Formula & Symmetry & Case & Theory & Ionization potential [eV] \\
\hline
MgZn$_4$Al$_{10}$O$_{20}$(11$\bar{2}$0) & R3m & - & ML-r²SCAN & 6.33 \\
PbSb2Te4 & C2/m & (001) surface & ML-r²SCAN+rVV10 & 5.01 \\
K3In2SbSe7 & C2221 & (011) surface & ML-r²SCAN+rVV10 & 5.24 \\
KBe6TeAs4 & P21/c & (100) surface & ML-r²SCAN+rVV10 & 2.89 \\